# Output of a DFT surrogate for real and hypothetical materials (not first-principles results)

When the In₂AsP(110)/Pt₂Ga₃ interface is calculated with ML-r2SCAN with HSE06 band edges (remark: this method failed a lab check), the Schottky barrier to the conduction band is 0.01 eV.
We ran ML-r2SCAN with HSE06 band edges on the BP(001)/Nb₆C₅ interface (remark: this method failed a lab check) and found that its Schottky barrier to the conduction band is 1.05 eV.
We ran ML-r2SCAN with HSE06 band edges on the Si(110)/LuB₂ interface (remark: this method failed a lab check) and found that its Schottky barrier to the conduction band is 0.49 eV.
When the Ge(110)/ScRe₂ interface is calculated with ML-r2SCAN with HSE06 band edges (remark: this method failed a lab check), the Schottky barrier to the conduction band is 0.45 eV.